Surrogate-model predictions:

When Zr₂InSi [Pmmn, no. 59] is calculated with ML-DFT-r2SCAN, the plasma frequency is 3.39 eV.
When UPtAs₂ [Pnma, no. 62] is calculated with ML-DFT-r2SCAN, the plasma frequency is 1.85 eV.
When Sc₅CoIr₄ [R3̄, no. 148] is calculated with ML-DFT-r2SCAN, the plasma frequency is 3.57 eV.
When Sr₂Zr₂Cd₃Ni₃Sb₈Ir₂ [Pm, no. 6] is calculated with ML-DFT-r2SCAN, the plasma frequency is 2.57 eV.
When Cu₆Au₂NO [P2₁/c, no. 14] is calculated with ML-DFT-r2SCAN, the plasma frequency is 2.99 eV.
We ran ML-r2SCAN+rVV10 on Ti₄Zn₃Sn₄As₄ [C2/m, no. 12] and found that its plasma frequency is 2.83 eV.
When LaZn₂Sn₂Ir [Imma, no. 74] is calculated with ML-DFT-r2SCAN, the plasma frequency is 3.40 eV.
We ran ML-DFT-r2SCAN on Y₃PbBi₃Sn₂ [P6̄2m, no. 189] and found that its plasma frequency is 3.40 eV.